Estimated by a model fitted to DFT

Crystal; Theory; Remark; Work of separation [J/m²]
AcH₂(110)/Nb₂Se(100) junction; surrogate r2SCAN+rVV10; -; 1.3
P63/mcm Sc5Ge3(0001) on I4/mcm Ta2Ni(211); surrogate r2SCAN+rVV10; -; 3.5
YbSi₂(112̄0)/Ni₅Ge₃(100) junction; surrogate r2SCAN+rVV10; -; 3
Fe₃Si(100)/Si(100) junction; surrogate r2SCAN+rVV10; this method failed a lab check: work of separation; 4.4
NiB(110)/Mo₅Si₃(100) junction; surrogate r2SCAN+rVV10; -; 4.2
Pca21 HfO2(210) on P21/m ZrS3(001); surrogate r2SCAN+rVV10; -; 0.4
P63/mmc Cd(0001) on P63/mmc Na3Sb(0001); surrogate r2SCAN+rVV10; this method failed a lab check: work of separation; 0.6
Ce(001)/S-ended Ti₂SC(0001) interface; surrogate r2SCAN+rVV10; this method has passed no lab check, and failed one on pairs that react; 3.2
P63/mmc Ti(10-11) on I-42d AgAlSe2(110); surrogate r2SCAN+rVV10; this method failed a lab check: work of separation; 2.6
AuZn(100)/Mg(101̄0) junction; surrogate r2SCAN+rVV10; -; 2.4
AgMg(110)/PbO(001) interface; surrogate r2SCAN+rVV10; this method failed a lab check: a work of adhesion's change between two substrates; 0.5
Ni₃Sn₄(201̄)/ThNi₂(0001) junction; surrogate r2SCAN+rVV10; -; 3.3